Predictions of a model fitted to DFT for possibly hypothetical materials (not first-principles results)

compound, theory, specific interface energy γi [J/m^2]
InGaP2 (110) contacted by Ti3Ga, ML-DFT-r2SCAN, -0.31
AlGaN2 (000-1) contacted by Hf3Si2, ML-DFT-r2SCAN, 0.10
AlN (10-10) contacted by ZrGa, ML-DFT-r2SCAN, 2.01
CdS (0001) contacted by PtGe, ML-DFT-r2SCAN, 0.89